# Estimates from a network trained on simulations for materials that may not exist

formula  functional  remark  electron Schottky barrier [eV]
BaTiO3(11-20) [R3m] with a Ti(0001) [P63/mmc] overlayer  ML-r²SCAN+rVV10 with HSE06 band edges  this method failed a lab check  0.20
SiO2(110) [I-42d] with a NbRu(110) [P4/mmm] overlayer  ML-r²SCAN+rVV10 with HSE06 band edges  this method failed a lab check  2.93
MgTe2O5(010) [Pbcn] with a LaS(100) [Fm-3m] overlayer  ML-r²SCAN+rVV10 with HSE06 band edges  this method failed a lab check  1.03
La4O4Se3(110) [Amm2] with a K(100) [Im-3m] overlayer  ML-r²SCAN+rVV10 with HSE06 band edges  this method failed a lab check  0.22
GeSe(100) [Pnma] with a PtAl(111) [P213] overlayer  ML-r²SCAN+rVV10 with HSE06 band edges  this method failed a lab check  0.70
MgF2(100) [P42/mnm] with a Nb(110) [Im-3m] overlayer  ML-r²SCAN+rVV10 with HSE06 band edges  this method failed a lab check  2.49
Pa-3 PdSb2(100) on Fdd2 Ba3P4(010)  ML-r²SCAN+rVV10 with HSE06 band edges  this method failed a lab check  0.64
HgCdTe2(001) [P-4m2] [zincblende (100)] with an AlTi4N3(0001) [P63/mmc] overlayer  ML-r²SCAN+rVV10 with HSE06 band edges  this method failed a lab check  -0.44
C2/c Cu6Sn5(001) on P4/nmm WO3(001), fit 2  ML-r²SCAN+rVV10 with HSE06 band edges  this method failed a lab check  -0.61
SnF4(001) [I4/mmm] with a Rh(100) [Fm-3m] overlayer  ML-r²SCAN+rVV10 with HSE06 band edges  this method failed a lab check  -0.01
Fm-3m NbN(100) on C2/m Al2O3(100)  ML-r²SCAN+rVV10 with HSE06 band edges  this method failed a lab check  1.66
LaSF(001) [P4/nmm] with a Ru(0001) [P63/mmc] overlayer  ML-r²SCAN+rVV10 with HSE06 band edges  this method failed a lab check  -0.13
InN(10-10) [P63mc] with a Pt(111) [Fm-3m] overlayer  ML-r²SCAN+rVV10 with HSE06 band edges  this method failed a lab check  -0.42
Fm-3m Ag(110) on I41/amd ThCl4(100)  ML-r²SCAN+rVV10 with HSE06 band edges  this method failed a lab check  0.79
CdUO4(010) [Cmmm] with a La(0001) [P63/mmc] overlayer  ML-r²SCAN+rVV10 with HSE06 band edges  this method failed a lab check  0.61
Im-3m Ta(110) on I4/m Ga2Te5(101)  ML-r²SCAN+rVV10 with HSE06 band edges  this method failed a lab check  0.73
Ce2N2Se(01-11) [P-3m1] with a Bi4Se3(0001) [R-3m] overlayer  ML-r²SCAN+rVV10 with HSE06 band edges  this method failed a lab check  0.81
LiAlSi(110) [F-43m] with a TaTe2(20-1) [C2/m] overlayer  ML-r²SCAN+rVV10 with HSE06 band edges  this method failed a lab check  0.28
MgRh2O4(100) [Fd-3m] with a CuSe2(101) [Pnnm] overlayer  ML-r²SCAN+rVV10 with HSE06 band edges  this method failed a lab check  1.79
P-6m2 WN(0001) on I-42d MgGeP2(001)  ML-r²SCAN+rVV10 with HSE06 band edges  this method failed a lab check  1.19
ZnRh2O4(100) [Fd-3m] with a TiGa3(112) [I4/mmm] overlayer  ML-r²SCAN+rVV10 with HSE06 band edges  this method failed a lab check  1.49
CdSe(11-20) [P63mc] with a TmAu(110) [Pm-3m] overlayer  ML-r²SCAN+rVV10 with HSE06 band edges  this method failed a lab check; 4f levels left out  -0.29
AsS2(100) [P21] with a TaN(10-10) [P-6m2] overlayer  ML-r²SCAN+rVV10 with HSE06 band edges  this method failed a lab check  1.25
Ta2O5(100) [C2/c] with a FePt(100) [P4/mmm] overlayer, lattice match 2  ML-r²SCAN+rVV10 with HSE06 band edges  this method failed a lab check  0.58